Machine-learning estimates, not calculations

θ-Al2O3, Ba on the Al sublattice directly beside N occupying one O site; ML-HSE06 (remark: shallow levels aren't counted); transition level above valence band (+4/+3): 0.24 eV
zincite (ZnO), interstitial Zn in the first coordination shell of As on the Zn sublattice; ML-predicted HSE06 (remark: shallow levels aren't counted); +3/+2 level relative to the VBM: 1.79 eV
4H-SiC [P63mc], P_Si-Se_C pair; ML-HSE06 (remark: shallow levels aren't counted); location of ε(+1/0) above the valence band edge: 3.11 eV
rutile SnO2, P on Sn's site next to Zn on Sn's site; estimated HSE06 (remark: shallow levels aren't counted); 0/-1 ionization level above the VBM: 1.11 eV
diamond cubic Si [Fd-3m], Re_Si-Te_Si pair; surrogate HSE06 (remark: shallow levels aren't counted); transition level above valence band (+2/+1): 0.55 eV
HfZrO4 [Pc], nearest-neighbor pair of a Fe_i interstitial and a B_Zr substitution, an ordered alloy; ML-predicted HSE06 (remark: shallow levels aren't counted); ε(+3/+2) − E_V: 1.16 eV
MgO [Fm-3m], Cl_i-Li_i complex; ML-estimated HSE06 (remark: shallow levels aren't counted); transition level above valence band (+2/+1): 2.78 eV
monoclinic HfO2, Fe_i interstitial next to a Hf interstitial; ML-HSE06 (remark: shallow levels aren't counted); location of ε(-2/-3) above the valence band edge: 5.67 eV